Values estimated by a neural network (not simulated directly):

amorphous As89Ta11 oxide / ML-DFT-r2SCAN (remark: a learned potential made the glass) / form. energy -1.9 eV/atom
a-Si-Al-Y-O-N (cation ratio Si:Al:Y = 66:22:12, N/(N+O) = 0.33) / ML-DFT-r2SCAN (remark: a learned potential made the glass) / form. energy -2.4 eV/atom
a-Si0.59Al0.26La0.15Ox / ML-DFT-r2SCAN (remark: a learned potential made the glass) / form. energy -3.1 eV/atom
amorphous S76Sc24 oxide / ML-DFT-r2SCAN (remark: a learned potential made the glass) / form. energy -2.4 eV/atom
a-Si0.47Ti0.26Al0.18La0.09Ox / ML-DFT-r2SCAN (remark: a learned potential made the glass) / form. energy -3.1 eV/atom
a-Si–As–Se (8 at.% Si, 61 at.% As and 31 at.% Se) / ML-r²SCAN+D3 (remark: a learned potential made the glass) / form. energy 0.0 eV/atom
amorphous Ta43Ti29La28 oxide / ML-DFT-r2SCAN (remark: a learned potential made the glass) / form. energy -3.1 eV/atom
amorphous Sb4As5Si2S89 / ML-r²SCAN+D3 (remark: a learned potential made the glass) / form. energy 0.0 eV/atom